Ni3SeTe (P2_1/m) by ML-r2SCAN+rVV10 -> modulus of rigidity 37 GPa
Ag2GeMgSe4 (I-4) by ML-r2SCAN+rVV10 -> modulus of rigidity 12 GPa